Estimated by a model fitted to DFT

Formula & Space group & System & Theory & Result \\
\hline
BAs & F-43m & Ge migration by the vacancy mechanism, zinc-blende, on B's site, paired with a vacancy of B, charge +2 & ML-predicted HSE06 & hopping barrier for long-range diffusion 4.44 eV \\
α-quartz SiO2 & - & interstitially diffusing Cu in charge state +2 & ML-estimated r2SCAN & migration barrier 0.12 eV \\
bixbyite In2O3 & - & -4 state of substitutional Ag on the In sublattice diffusing with a In vacancy & estimated r2SCAN & rate-limiting migration barrier 2.01 eV \\
SiC & - & Au_Si with a neighbouring V_Si, q = +1, 4H & ML-estimated HSE06 & rate-limiting migration barrier 4.21 eV \\